Learned estimates of DFT results for materials that may not exist (not calculations).

Calculations on Mg5NiGa4 (P4/mmm, No. 123) with ML-r²SCAN yield a T_Debye of 260 K.
With ML-r²SCAN, we obtain for Al5Fe4Ni2Pt3 (P-42_1m, No. 113) a T_Debye of 357 K.
Calculations on ScPd6Cu (Cmmm, No. 65) with ML-r²SCAN yield a T_Debye of 301 K.
With ML-r²SCAN, we obtain for La4Bi2As2PF6 (P1, No. 1) a T_Debye of 256 K.